Machine-learning estimates, not calculations

## Mo3Ge(110) (Pm-3n)/ThS2(011) (Pnma) interface
ML-predicted r2SCAN+rVV10 results
remark: this method failed a lab check: work of separation
interfacial work of separation: 2.4 J/m^2

## NbGe2(10-10) (P6222)/Sr2Nb2O7(010) (Cmc21) interface
ML-predicted r2SCAN+rVV10 results
remark: this method failed a lab check: work of separation
interfacial work of separation: 1.1 J/m^2

## Ni3Sn4(20-1) (C2/m)/RuAl(100) (Pm-3m) interface
ML-predicted r2SCAN+rVV10 results
interfacial work of separation: 3.9 J/m^2

## Pt3Ge(112) (I4/mcm)/NiS(02-21) (R3m) interface
ML-predicted r2SCAN+rVV10 results
interfacial work of separation: 2 J/m^2

## Nd(0001) (P63/mmc)/ZrTe2(0001) (P-3m1) interface
ML-predicted r2SCAN+rVV10 results
interfacial work of separation: 1.5 J/m^2

## CuZn(110) on B-ended MgB2(10−14) (aluminium diboride structure)
ML-predicted r2SCAN+rVV10 results
remark: this method has passed no lab check, and failed one on pairs that react
interfacial work of separation: 2.1 J/m^2

## MoO2(100) (P21/c)/CuAl2(110) (I4/mcm) interface
ML-predicted r2SCAN+rVV10 results
interfacial work of separation: 2.2 J/m^2

## TiSi2(010) (Cmcm)/Co2Si(101) (Pnma) interface
ML-predicted r2SCAN+rVV10 results
interfacial work of separation: 4.6 J/m^2

## YPt2(100) (Fd-3m)/Nb3Au(110) (Pm-3n) interface
ML-predicted r2SCAN+rVV10 results
interfacial work of separation: 3.8 J/m^2

## Pa-3 PtP2(100) on Fm-3m CrN(100)
ML-predicted r2SCAN+rVV10 results
interfacial work of separation: 1.4 J/m^2

## Re(0001) on BiOCl(001) (matlockite structure)
ML-predicted r2SCAN+rVV10 results
remark: this method failed a lab check: a work of adhesion's change between two substrates
interfacial work of separation: 0.5 J/m^2

## HfC(100) (Fm-3m)/MoP(10-11) (P-6m2) interface
ML-predicted r2SCAN+rVV10 results
interfacial work of separation: 2.7 J/m^2

## Pt3Si(11-1) (C2/m)/AgLaOS(001) (P4/nmm) interface
ML-predicted r2SCAN+rVV10 results
remark: this method failed a lab check: work of separation
interfacial work of separation: 2 J/m^2

## MnIr(110) (P4/mmm)/CaAg(001) (Cmcm) interface
ML-predicted r2SCAN+rVV10 results
interfacial work of separation: 2.6 J/m^2

## CaSnO3(001) (Pnma)/InSb(110) (F-43m) interface
ML-predicted r2SCAN+rVV10 results
interfacial work of separation: 0.8 J/m^2

## NdZn(100) (Pm-3m)/HfGeTe4(010) (Cmc21) interface
ML-predicted r2SCAN+rVV10 results
remark: this method failed a lab check: work of separation
interfacial work of separation: 1.6 J/m^2

## BeSe(110) (F-43m)/Ca2Ge(011) (Pnma) interface
ML-predicted r2SCAN+rVV10 results
interfacial work of separation: 0.9 J/m^2

## R-3m Y2C(0001) on I4/mmm NbPd3(101)
ML-predicted r2SCAN+rVV10 results
interfacial work of separation: 3.2 J/m^2

## Nb3Sn(100) (Pm-3n)/PbBi2S4(001) (Pnma) interface
ML-predicted r2SCAN+rVV10 results
remark: this method failed a lab check: work of separation
interfacial work of separation: 2.3 J/m^2

## Cr2O3(01-12) (R-3c)/ZrO2(100) (P42/nmc) interface
ML-predicted r2SCAN+rVV10 results
interfacial work of separation: 1.6 J/m^2

## Ta2Se3(10-1) (P21/m)/ZrTe(10-10) (P-6m2) interface
ML-predicted r2SCAN+rVV10 results
interfacial work of separation: 0.3 J/m^2

## Ca(110) (Fm-3m)/Ga2O3(100) (C2/m) interface
ML-predicted r2SCAN+rVV10 results
remark: this method failed a lab check: work of separation
interfacial work of separation: 1.3 J/m^2

## InGaSb2(001) (P-4m2) [zincblende (100)]/ZnSnSb2(100) (I-42d) interface
ML-predicted r2SCAN+rVV10 results
interfacial work of separation: 0.8 J/m^2

## YRh2(111) (Fd-3m)/NdHg(110) (Pm-3m) interface
ML-predicted r2SCAN+rVV10 results
interfacial work of separation: 2.8 J/m^2

## Ca3AsN(100) (Pnma)/SiO2(100) (P41212) interface
ML-predicted r2SCAN+rVV10 results
interfacial work of separation: 3.2 J/m^2

## BaNiF6(11-20) (R-3m)/RbErS2(10-14) (R-3m) interface
ML-predicted r2SCAN+rVV10 results
interfacial work of separation: 0.8 J/m^2

## Ti5Al2C3(0001) (R-3m)/TmTl(111) (Pm-3m) interface
ML-predicted r2SCAN+rVV10 results
interfacial work of separation: 2.9 J/m^2

## GaP(110) (F-43m)/Ba4Sb2O(001) (I4/mmm) interface
ML-predicted r2SCAN+rVV10 results
interfacial work of separation: 0.6 J/m^2

## AlTaO4(010) (Pbcn)/Si2CN4(100) (Aea2) interface
ML-predicted r2SCAN+rVV10 results
interfacial work of separation: 2.1 J/m^2

## PdCu3(110) (Pm-3m)/LaAlO3(10-14) (R-3c) interface
ML-predicted r2SCAN+rVV10 results
remark: this method failed a lab check: work of separation
interfacial work of separation: 1.5 J/m^2

## Ti3InN(111) (Pm-3m)/GeTe(100) (Fm-3m) interface
ML-predicted r2SCAN+rVV10 results
remark: this method failed a lab check: work of separation
interfacial work of separation: 2.3 J/m^2

## Ac(111) (Fm-3m)/Co(100) (Fm-3m) interface
ML-predicted r2SCAN+rVV10 results
interfacial work of separation: 2.9 J/m^2